| Compound | Symmetry | System | Theory | Remark | Result |
|---|---|---|---|---|---|
| AuCu3 on AlGaN2(000-1) | - | - | ML-r2SCAN with HSE06 band edges | this method failed a lab check | n-type Schottky barrier 3.03 eV |
| melt-quenched amorphous Si0.77Y0.23O1.191N0.463 | - | - | ML-r²SCAN | a learned potential made the glass | predicted electronic band gap taking tail states into account 3.69 eV |
| amorphous Cr71Al29 oxide | - | - | ML-r2SCAN+rVV10 | a learned potential made the glass | formation energy per atom (E_form) -2.35 eV atom⁻¹ |
| FrLiTe | No. 129 | - | ML-r2SCANh | - | predicted band-gap energy 2.97 eV |
| CsCa3Zn3Si20(101) slab | No. 131 | - | ML-r²SCAN | - | workfunction 3.86 eV |
| Ti2Au2Ru(215) slab | No. 139 | - | ML-r²SCAN | - | workfunction 4.14 eV |
| MnIr2B2 | P-3m1 | - | ML-r²SCAN | - | formation energy -0.27 eV atom⁻¹ |
| P4/nmm ZrS(001) on Ibam Ba2ZnBi2(010) | - | - | ML-r2SCAN+rVV10 | this method failed a lab check | ideal work of separation (W_sep) 0.55 J/m2 |
| K2Ca3SiP4 | No. 72 | - | ML-HSE06 | - | predicted band-gap energy 1.97 eV |
| ZrSnSe4 | No. 12 | - | ML-r2SCAN+rVV10 | - | formation energy -0.95 eV atom⁻¹ |
| Sr5SiP2N8 | No. 12 | - | ML-r²SCAN | without LO-TO splitting | highest phonon wavenumber at q = 0 (without LO–TO splitting) 1054 cm⁻¹ |
| PbSn0.25Ti0.75O3/K0.5Na0.5TaO3 on NdScO3(001) | - | - | an ML model of a dielectric-dependent hybrid + SOC | this method failed a lab check | VBO (PbSn0.25Ti0.75O3 − K0.5Na0.5TaO3) 0.92 eV |
| ZrCu5/AlGaAs2(001) stack | - | - | ML-r²SCAN | - | specific interface energy γi 0.56 J/m2 |
| amorphous Ca65As20Sn15 oxide | - | - | ML-r²SCAN | a learned potential made the glass | static relative permittivity 12.6 |
| Mn2Co3Bi | P4/nmm | (102) surface | ML-r²SCAN | - | workfunction 4.11 eV |
| KBiMgCl6 | P-31c | - | ML-r2SCAN+rVV10 | - | modulus of rigidity (G) 8.8 GPa |